# Surrogate-model predictions for materials that may not exist (not simulated directly)

Ta7Sb9 (C2/m), (110) surface by ML-DFT (r2SCAN) => surface energy 0.73 J/m2
BaCa2Cu2ZnSi3 (Cmcm, No. 63), (021) face by ML-DFT-LDA => work function 3.53 eV
Na3LiAg3HO4 (Ibam, No. 72) by ML-DFT (r2SCAN) => electron effective mass 0.73 m_e
MnGa14SnAs16 (I-42m), (112) surface by ML-DFT (r2SCAN) => ionization potential 5.07 eV
Sb (0001) on Ti-terminated CaTiO3 (010) (orthorhombic perovskite structure) by ML-r2SCAN+rVV10 with HSE06 band edges => electron barrier 1.04 eV
KTlBr4 (P212121, No. 19), at 300 K by ML-r2SCAN+rVV10 => isotopically pure lattice thermal conductivity 0.261 W/(m K)
PbTiO3/YGaO3 heterojunction, coherently strained to (001)-oriented NaTaO3 by an ML model of a dielectric-dependent hybrid+SOC (remark: this method failed a lab check) => hole barrier from the first layer into the second 1.47 eV
amorphous Ni82Zr18 oxynitride with 19% N by ML-r2SCAN+rVV10 (remark: a learned potential made the glass) => density 5.76 g/cm³
CsDyCdSe3 (Cmcm, No. 63) by ML-r2SCAN+rVV10 (remark: without LO-TO splitting) => highest zone-center phonon 209 cm-1
InAsSb (Sb content 6.25%)/GaAsSb (Sb content 93.75%) heterojunction, coherently strained to (001)-oriented InP by ML-HSE06+SOC (remark: this method failed a lab check) => hole barrier from the first layer into the second -0.54 eV
CsAg5Se3 (P42/mnm, No. 136), Nd-for-Ag substitution by ML-r2SCAN+rVV10 with HSE06 band edges (remark: further charges may be stable; 4f levels left out) => transition level above valence band (+1/0) 0.55 eV
glassy Hf0.5S0.5 by ML-DFT (r2SCAN) (remark: a learned potential made the glass) => static dielectric constant 17.2